Pd4Os7Ge6 (Im-3m) / ML-DFT-r2SCAN / light transmittance τv of a 10 nm layer: 20.9 %
Ba2BeHfS5 (Cmc21) / ML-r²SCAN+rVV10 / highest zone-center longitudinal optical phonon frequency: 599 cm⁻¹
Li3Nd2Mg4O10 (Immm) / ML-DFT-r2SCAN / atomic volume: 10.6 Å³/atom
a-Ge16.9Al15.4Ba5.3O62.3 / ML-r²SCAN with HSE06's shift (remark: a learned potential made the glass; this method failed a lab check) / n at 633 nm: 1.696
Tb2O3 (Ia-3) / ML-r²SCAN shifted to the HSE06 gap / energy at which direct absorption first reaches 1 per micrometre: 5.61 eV
Ca2SrF6 (Immm) / ML-DFT-r2SCAN / specific heat at constant volume at 298 K: 0.708 J/g·K
BeZnS2 (Pmn21) / ML-DFT-r2SCAN / polaron effective mass mp* (holes): 0.83 m0
rubidium phosphate (P-43n), (211) surface / ML-DFT-r2SCAN / estimated surface band gap: 3.17 eV